Sn$_3$NiGe$_8$Te$_{12}$ (P1) / ML-r²SCAN+rVV10 / predicted E$_g$: 0.0 eV
WLuO$_4$ (Cmmm) / ML-r²SCAN+U / rigidity modulus: 90 GPa
calcium pyrotantalate (Cmc2$_1$) / ML-HSE06 / electronic part of the relative permittivity (ε$_{el}$): 3.9
a-Fe$_{0.65}$P$_{0.21}$Co$_{0.14}$ / ML-r2SCAN (remark: a learned potential made the glass) / formation energy per atom: -0.1 eV atom⁻¹
Pt$_5$Ru$_4$AlMg$_{14}$ (C2/c), pair of Ru_Mg and Mg_Ru antisite defects, charge: 0 / ML-r2SCAN / swap energy ΔE$_{swap}$ for two nearby atoms: 1.2 eV
amorphous La50Ni35Ga15 oxide / ML-r2SCAN (remark: a learned potential made the glass) / formation energy per atom: -2.8 eV atom⁻¹
(0 1 5)-oriented Pd$_4$LaSi surface (Pnma) / ML-r2SCAN / WF: 3.9 eV
non-crystalline Te$_{0.45}$Sb$_{0.43}$Ge$_{0.12}$ / ML-r²SCAN+rVV10 (remark: a learned potential made the glass) / material density: 5.9 g/cc
NiIr$_3$Ge$_6$ (P$\bar{4}$c2) / ML-r2SCAN / predicted E$_g$: 0.0 eV
(1 0 0)-oriented Ga$_8$Pt$_5$Cs surface (Pn$\bar{3}$m) / ML-r²SCAN+rVV10 / WF: 2.6 eV
Pb2AlF7 (C2/c) / ML-r2SCAN (remark: without LO-TO splitting) / maximum zone-center phonon frequency (no LO-TO splitting): 623 1/cm
dicobalt silicide contact on diamond(111) / ML-r2SCAN / interface energy: 3.6 J m⁻²
RbPO$_2$ (C2/c) / ML-r2SCAN / effective mass of electrons: 2.1 m0
Co$_3$MnTi$_2$ (P4/mmm) / ML-r2SCAN / ω$_p$: 3.4 eV
WC-type molybdenum phosphide (0001)/cubic boron phosphide (100) / ML-r²SCAN+rVV10 with HSE06 band edges (remark: this method failed a lab check) / Schottky barrier height for electrons: 1.2 eV
CuBSe$_2$ (I$\bar{4}$2d), silicon atom occupying a boron lattice site (SiB), in the growth that favours it most / ML-r²SCAN with HSE06 band edges (remark: further charges may be stable) / formation energy (E$_F$ = E$_g$/2): 1.8 eV
V$_2$ZnO$_4$ (I4$_1$/a) / ML-r²SCAN+U (remark: without LO-TO splitting) / maximum zone-center phonon frequency (no LO-TO splitting): 666 1/cm
Ni$_2$NbScGe$_2$ (P2$_1$) / ML-TASK / predicted E$_g$: 0.5 eV
InAs$_{0.875}$P$_{0.125}$/CdS$_{0.25}$Se$_{0.75}$ heterojunction, coherently strained to (001)-oriented In$_{0.125}$Al$_{0.875}$Sb / ML-HSE06 + spin-orbit coupling (remark: this method failed a lab check) / conduction band lineup (CdS$_{0.25}$Se$_{0.75}$ measured from InAs$_{0.875}$P$_{0.125}$): 0.3 eV
LaPd3 on BP(001) / ML-r²SCAN with HSE06 band edges (remark: this method failed a lab check) / Schottky barrier height for electrons: 1.2 eV
PdCo$_2$Sr$_2$ (P4/mbm) / ML-r²SCAN+rVV10 / ω$_p$: 2.2 eV
C$_{10}$H$_{12}$O$_{14}$Y$_2$ (P$\bar{1}$) / ML-r²SCAN+rVV10 / effective mass of electrons: 6 m0
(20$\bar{2}$1)-oriented Hg$_4$CuCd$_4$Zn$_3$Te$_{12}$ surface (P$\bar{3}$m1) / ML-r²SCAN+rVV10 / surface energy: 0.4 J m⁻²
lanthanum(111) deposited on Mo-terminated CuAl2-type dimolybdenum boride (001) / ML-r²SCAN+rVV10 (remark: this method failed a lab check) / separation work: 3.1 J m⁻²